Estimates, from a fitted model

The ML-estimated thermal expansion coefficient of CrBiSeO6 is roughly 11.3 10⁻⁶/K.
The ML-estimated thermal expansion coefficient of Pr0.4Ca0.6CoO3 is roughly 14.3 10⁻⁶/K.